Wherever a method is named below, the value is a machine-learned estimate of what it would give, not a calculation or measurement. Some random noise has been added.

With estimated r2SCAN, the interface segregation energy for substitutional Bi placed at the Cr (bcc)-on-Si(111) interface (remark: an idealized interface) is -1.0 eV.
The value we adopt for the estimated r2SCAN dopant segregation energy (best interface site relative to the semiconductor interior, negative if the interface is preferred) of a substitutional Mg atom sitting between the PtSn2 film and the Si(001) surface (remark: an idealized interface) is about -3.77 eV.
What does estimated r2SCAN give for the solute segregation energy (energy with the dopant at its preferred interface site less that with it in the semiconductor) of an interstitial Ti atom where Er5Si3 meets Ge(001) (remark: an idealized interface)? -2.79 eV.
Checked the estimated r2SCAN solute segregation energy (energy with the dopant at its preferred interface site less that with it in the semiconductor) for a single Ni interstitial placed at the amorphous SiO2-on-SiGe3(001) interface (remark: an idealized interface; a learned potential made the glass) and got -0.64 eV.
Using estimated r2SCAN, we find that the segregation energy for Al on the Ge sublattice in the interfacial region of CoSi2 (fluorite type)/Ge(110) (remark: an idealized interface) is about -1.24 eV.
The segregation energy (minimum dopant energy over interface sites minus its energy within the semiconductor) that estimated r2SCAN assigns to an extra Cl atom between lattice sites in the interfacial region of Pt/Si(001) (remark: an idealized interface) is -3.17 eV.
For N on a host lattice site at the interface of Si(111) with an overlayer of Yb3Ge5 (remark: an idealized interface), estimated r2SCAN gives the segregation energy per atom (most stable interface position minus a position inside the semiconductor) as about -1.2 eV.
The interfacial segregation energy that estimated r2SCAN assigns to a single Li interstitial where HfRu meets Si(110) (remark: an idealized interface) is -1.1 eV.
Note that the estimated r2SCAN bulk-to-interface segregation energy for ScSi on Ge(110) with one Ti atom in an interstitial position at the interface (remark: an idealized interface) is -2.86 eV.
As for an extra Sc atom between lattice sites sitting between the AuCu film and the SiGe(110) surface (remark: an idealized interface), the interface segregation energy (lowest-energy interface site minus semiconductor bulk site) with estimated r2SCAN comes out at -2.7 eV.
For substitutional Bi placed at the HfSi-on-SiGe(001) interface (remark: an idealized interface), the dopant segregation energy (best interface site relative to the semiconductor interior, negative if the interface is preferred) at the estimated r2SCAN level of theory is about -1.2 eV.
[estimated r2SCAN] The interface segregation energy (referenced to the dopant inside the semiconductor, negative if the best interface site attracts it) for the Bi/Ge(111) interface with one H atom in an interstitial position (remark: an idealized interface) is -0.8 eV.
Using estimated r2SCAN, we find that the interface segregation energy for a single Ni interstitial in the interfacial region of C49-TiSi2/Ge(110) (remark: an idealized interface) is -1.87 eV.
